Neural-network predictions for materials that may not exist (not simulated directly)

We ran ML-r²SCAN on Sm₃Zn₃Ag₁₃Pt₃ (space group Pmma, no. 51) (remark: 4f levels left out) and found that its predicted band gap is 0.0 eV.

We ran ML-r2SCAN+rVV10 on Cs₁₄Ba₄BiPd₇I₄₅ (space group Fm3̄m, no. 225) and found that its predicted band gap is 0.4 eV.